Machine-learning estimates, not calculations

formula & symmetry & case & functional & result \\
\hline
Cu2O & - & Cr_i^+3, cuprite & ML-predicted r2SCAN & migration barrier 0.77 eV \\
3C-SiC & - & Mg_int carrying total charge +2 & surrogate r2SCAN & hopping barrier for long-range diffusion 2.42 eV \\
zinc-blende ZnSe & - & Lu(Zn) diffusing via V(Zn) carrying total charge -1 & surrogate r2SCAN & migration enthalpy 1.66 eV \\
Si & - & vacancy-mediated Se_Si (V_Si partner) [+2], diamond-cubic & surrogate HSE06 & migration energy 2.05 eV \\
MgO & Fm-3m & migration of interstitial Cr, rock-salt, charge +2 & ML-estimated r2SCAN & kinetic barrier to long-range diffusion 0.7 eV \\
BeO & - & C on the O site paired with a O vacancy in the -2 charge state, wurtzite & ML-estimated r2SCAN & diffusion barrier 5.23 eV \\
polar orthorhombic HfO2 & - & +4 state of W_i & estimated r2SCAN & migration barrier 2.7 eV \\
AlAs & F-43m & La substituting Al and migrating via a Al vacancy carrying total charge -3, zinc-blende & surrogate r2SCAN & diffusion barrier 2.34 eV \\
diamond & - & interstitial Ti, q = +1 & ML-estimated r2SCAN & migration barrier 2.04 eV \\
InP & F-43m & vacancy-mediated K diffusion, zinc-blende, on In's site, paired with a vacancy of In, charge -5 & ML-estimated r2SCAN & rate-limiting migration barrier 2.02 eV \\
α-quartz SiO2 & - & interstitial Zn atom with charge +1 & ML-estimated HSE06 & migration energy 0.11 eV \\
ZnTe & - & P_int, q = 0, zinc-blende & ML-estimated r2SCAN & migration enthalpy 0.58 eV \\